Machine-learning estimates, not calculations

Crystal & Symmetry & Case & Theory & Result \\
\hline
ZrSiO4 & I41/amd & Hf on Zr's site next to interstitial Si & estimated HSE06 & binding energy Eb (neutral pair from neutral constituents, positive = bound) 0.69 eV \\
bixbyite In2O3 & Ia-3 & P on O's site next to Sr on In's site & estimated HSE06 & binding energy Eb (Fermi level at the host's own trapped hole's level, positive = bound) 1.6 eV \\
3C-SiC & F-43m & B on Si's site next to Sn on Si's site & estimated HSE06 & binding energy Eb ((B_{Si}-Sn_{Si})′ formed from B_{Si}′ + Sn_{Si}^{×}, positive = bound) 0.14 eV \\
InGaZnO4 & P2/m & Al on In's site next to a vacancy of Zn, an ordered alloy & ML-predicted HSE06 & binding energy Eb (EF at the CBM, positive = bound) 0.09 eV \\
CuAu-I ordered InGaAs2 & P-4m2 & La on In's site next to Na on Ga's site, an ordered alloy & ML-estimated HSE06 & binding energy Eb ((La_{In}-Na_{Ga})^{×} formed from La_{In}^{×} + Na_{Ga}^{×}, positive = bound) 0.14 eV \\
cubic carbon & Fd-3m & pair made of Sc at a substitutional site and Fe at a substitutional site (ScC–FeC) & ML-HSE06 & binding energy Eb ((Fe_{C}-Sc_{C})^{•} formed from Fe_{C}^{•} + Sc_{C}^{×}, positive = bound) 3.88 eV \\
monoclinic gallia & - & pair made of F in an interstitial position and Ti at the Ga position (F_{i}–Ti_{Ga}) & ML-HSE06 & binding energy Eb ((Ti_{Ga}-F_{i})′ formed from Ti_{Ga}^{×} + F_{i}′, positive = bound) 0.32 eV \\
sphalerite zinc telluride & - & pair made of Ga at the Zn position and Ag at the Zn position (GaZn–AgZn) & estimated HSE06 & binding energy Eb (EF at midgap, positive = bound) 0.38 eV \\
alpha-aluminium oxide & R-3c & pair made of H in an interstitial position and Cu in an interstitial position (H_{i}–Cu_{i}) & ML-predicted HSE06 & binding energy Eb ((Cu_{i}-H_{i})^{••••} formed from Cu_{i}^{•••} + H_{i}^{•}, positive = bound) -0.96 eV \\
cubic magnesia & Fm-3m & pair made of Lu at the Mg position and Al at the Mg position (LuMg–AlMg) & ML-estimated HSE06 & binding energy Eb (neutral pair from neutral constituents, positive = bound) 0.45 eV \\
zinc-blende ZnS & F-43m & Ag on Zn's site next to Y on Zn's site & ML-predicted HSE06 & binding energy Eb (neutral pair from neutral constituents, positive = bound) 3.17 eV \\
cubic boron arsenide & - & pair made of Sc at the B position and Cl at the As position (ScB–ClAs) & ML-predicted HSE06 & binding energy Eb (neutral pair from neutral constituents, positive = bound) 1.07 eV \\